At the ML-r2SCAN meta-GGA level, Sc3Mg3IrAu2 (P-62m, No. 189) shows an absorptive part of the interband relative permittivity at 1.5 eV of 20.7.

At the ML-r2SCAN meta-GGA level, Sc6Ga2Ba (P-62m, No. 189) shows an absorptive part of the interband relative permittivity at 1.5 eV of 21.3.

According to ML-r2SCAN meta-GGA, La2NbO5 (P4/nmm, No. 129) has an absorptive part of the interband relative permittivity at 1.5 eV of 0.80.

At the ML-r2SCAN meta-GGA level, Sr2GaGe3 (Fmmm, No. 69) shows an absorptive part of the interband relative permittivity at 1.5 eV of 10.6.

According to ML-r2SCAN meta-GGA, Ca4CuSi3 (P-31m, No. 162) has an absorptive part of the interband relative permittivity at 1.5 eV of 11.6.

According to ML-r2SCAN meta-GGA, Y5Zn4Si4 (I4/m, No. 87) has an absorptive part of the interband relative permittivity at 1.5 eV of 18.9.

According to ML-r2SCAN meta-GGA, Sc2Rh3Ge5 (C2/c, No. 15) has an absorptive part of the interband relative permittivity at 1.5 eV of 22.0.

At the ML-r2SCAN meta-GGA level, YbRu3C2 (P6/mmm, No. 191) shows an absorptive part of the interband relative permittivity at 1.5 eV of 23.7.

According to ML-r2SCAN meta-GGA, Sc6Ru2In (Immm, No. 71) has an absorptive part of the interband relative permittivity at 1.5 eV of 28.5.

According to ML-r2SCAN meta-GGA, HfGeAs2 (C2/m) has an absorptive part of the interband relative permittivity at 1.5 eV of 18.4.

At the ML-r2SCAN meta-GGA level, V2Co2BiP12 (Amm2, No. 38) shows an absorptive part of the interband relative permittivity at 1.5 eV of 14.7.

According to ML-r2SCAN meta-GGA, MgSi6 (Cmcm, No. 63) has an absorptive part of the interband relative permittivity at 1.5 eV of 4.85.

At the ML-r2SCAN meta-GGA level, Mg2ZnGa (C2/c) shows an absorptive part of the interband relative permittivity at 1.5 eV of 37.8.

According to ML-r2SCAN meta-GGA, Ba2CaMn2 (C2/m) has an absorptive part of the interband relative permittivity at 1.5 eV of 16.5.

At the ML-r2SCAN meta-GGA level, Sc8PdAu2 (C2/m, No. 12) shows an absorptive part of the interband relative permittivity at 1.5 eV of 24.5.

At the ML-r2SCAN meta-GGA level, TbCo8ReRu (Pmn2_1, No. 31) shows an absorptive part of the interband relative permittivity at 1.5 eV of 39.2.

According to ML-r2SCAN meta-GGA, Eu2Mg4In5Bi (P31m) has an absorptive part of the interband relative permittivity at 1.5 eV of 29.9.

According to ML-r2SCAN meta-GGA, La3NiCu (Cmcm, No. 63) has an absorptive part of the interband relative permittivity at 1.5 eV of 26.3.

At the ML-r2SCAN meta-GGA level, Nb3BBi (Cmcm, No. 63) shows an absorptive part of the interband relative permittivity at 1.5 eV of 26.5.

According to ML-r2SCAN meta-GGA, Hf3Pt2AuZn3 (P-62m) has an absorptive part of the interband relative permittivity at 1.5 eV of 20.2.

According to ML-r2SCAN meta-GGA, Sn2GdO3 (P-3m1) has an absorptive part of the interband relative permittivity at 1.5 eV of 4.07.

According to ML-r2SCAN meta-GGA, La3CuSi3Pt (Cmcm, No. 63) has an absorptive part of the interband relative permittivity at 1.5 eV of 18.9.

At the ML-r2SCAN meta-GGA level, GaHf5Te8 (C2/m, No. 12) shows an absorptive part of the interband relative permittivity at 1.5 eV of 11.5.

According to ML-r2SCAN meta-GGA, Ir2SbSn (Pmmn, No. 59) has an absorptive part of the interband relative permittivity at 1.5 eV of 21.5.

According to ML-r2SCAN meta-GGA, ZrMnSn (F-43m) has an absorptive part of the interband relative permittivity at 1.5 eV of 18.3.

At the ML-r2SCAN meta-GGA level, Sr3Ca4La3Y8Pd4 (P4/nmm, No. 129) shows an absorptive part of the interband relative permittivity at 1.5 eV of 19.2.

At the ML-r2SCAN meta-GGA level, YCo8Sn2 (C2/m, No. 12) shows an absorptive part of the interband relative permittivity at 1.5 eV of 27.0.

According to ML-r2SCAN meta-GGA, La2Ni4PdSi3 (P-4m2, No. 115) has an absorptive part of the interband relative permittivity at 1.5 eV of 19.6.

At the ML-r2SCAN meta-GGA level, Pt5Au (P-62m, No. 189) shows an absorptive part of the interband relative permittivity at 1.5 eV of 28.3.

According to ML-r2SCAN meta-GGA, In8RhSn2 (Immm, No. 71) has an absorptive part of the interband relative permittivity at 1.5 eV of 44.8.

According to ML-r2SCAN meta-GGA, ScGa8Al2 (Immm, No. 71) has an absorptive part of the interband relative permittivity at 1.5 eV of 57.8.

At the ML-r2SCAN meta-GGA level, Y2PdSb2 (P-4m2, No. 115) shows an absorptive part of the interband relative permittivity at 1.5 eV of 16.1.